Estimates for ideal, clean interfaces

## film of Mo2N(101) on ε-GaSe(0001)
surrogate r2SCAN+rVV10 results
remark: this method failed a lab check: work of separation
work per unit area to separate the interface into two free surfaces: 1.34 J m⁻²

## film of ThRh3(111) on YB6(111)
surrogate r2SCAN+rVV10 results
work per unit area to separate the interface into two free surfaces: 4.48 J m⁻²

## film of NiB(110) on WSe2(0001)
surrogate r2SCAN+rVV10 results
remark: this method failed a lab check: work of separation
work per unit area to separate the interface into two free surfaces: 0.95 J m⁻²

## P6/mmm TaB2(0001) on Pm-3m BaMoO3(110)
surrogate r2SCAN+rVV10 results
work per unit area to separate the interface into two free surfaces: 2.71 J m⁻²

## film of Rh2P(100) on MgPd(111)
surrogate r2SCAN+rVV10 results
work per unit area to separate the interface into two free surfaces: 3.21 J m⁻²

## P-4m2 InGaP2(100) [zincblende (110)] on F-43m AlAs(110)
surrogate r2SCAN+rVV10 results
work per unit area to separate the interface into two free surfaces: 1.95 J m⁻²

## film of cubic C(110) on BaGeF6(01-12)
surrogate r2SCAN+rVV10 results
work per unit area to separate the interface into two free surfaces: 0.76 J m⁻²

## film of ScRh3(111) on BeSiN2(100)
surrogate r2SCAN+rVV10 results
remark: this method failed a lab check: work of separation
work per unit area to separate the interface into two free surfaces: 3.29 J m⁻²

## film of NiAl(110) on Hf(0001)
surrogate r2SCAN+rVV10 results
work per unit area to separate the interface into two free surfaces: 3.93 J m⁻²

## film of ScSi(111) on GaAs(110)
surrogate r2SCAN+rVV10 results
remark: this method failed a lab check: work of separation
work per unit area to separate the interface into two free surfaces: 1.31 J m⁻²

## film of Pt2Si3(0001) on Sr2PdO3(001)
surrogate r2SCAN+rVV10 results
remark: this method failed a lab check: work of separation
work per unit area to separate the interface into two free surfaces: 1.65 J m⁻²

## P63/mmc AuSn(10-10) on Fd-3m Ge(111)
surrogate r2SCAN+rVV10 results
remark: this method failed a lab check: work of separation
work per unit area to separate the interface into two free surfaces: 1.5 J m⁻²

## film of W5Si3(100) on Ta2Ni(101)
surrogate r2SCAN+rVV10 results
work per unit area to separate the interface into two free surfaces: 4.5 J m⁻²

## Im-3m Na(100) on P6422 TaSi2(0001)
surrogate r2SCAN+rVV10 results
work per unit area to separate the interface into two free surfaces: 1.05 J m⁻²

## film of YI3(0001) on RbLaSe2(0001)
surrogate r2SCAN+rVV10 results
work per unit area to separate the interface into two free surfaces: 0.15 J m⁻²

## Im-3m W(110) on Pnnm CaBr2(010)
surrogate r2SCAN+rVV10 results
remark: this method failed a lab check: work of separation
work per unit area to separate the interface into two free surfaces: 0.71 J m⁻²

## P63/mmc Cr2AlC(0001) on P63/mmc InSe(0001)
surrogate r2SCAN+rVV10 results
remark: this method failed a lab check: work of separation
work per unit area to separate the interface into two free surfaces: 1.31 J m⁻²

## film of CdBr2(0001) [4H polytype] on hexagonal ZnS(0001)A
surrogate r2SCAN+rVV10 results
work per unit area to separate the interface into two free surfaces: 0.16 J m⁻²

## Pm-3m VTc(110) on R-3m KYS2(10-14)
surrogate r2SCAN+rVV10 results
remark: this method failed a lab check: work of separation
work per unit area to separate the interface into two free surfaces: 1.31 J m⁻²

## film of Ti3Al(0001) on BaNbO3(100)
surrogate r2SCAN+rVV10 results
work per unit area to separate the interface into two free surfaces: 2.74 J m⁻²

## film of HfMo2(111) on Ti6O(10-10)
surrogate r2SCAN+rVV10 results
work per unit area to separate the interface into two free surfaces: 5.22 J m⁻²

## film of tetragonal BaTiO3(100) on BaMg2Bi2(0001)
surrogate r2SCAN+rVV10 results
work per unit area to separate the interface into two free surfaces: 1.33 J m⁻²

## film of NiS(10-11) on SnF4(001)
surrogate r2SCAN+rVV10 results
remark: this method failed a lab check: work of separation
work per unit area to separate the interface into two free surfaces: 0.28 J m⁻²

## Fd-3m LiGa(111) on Cmcm ZrSi2(010)
surrogate r2SCAN+rVV10 results
work per unit area to separate the interface into two free surfaces: 1.9 J m⁻²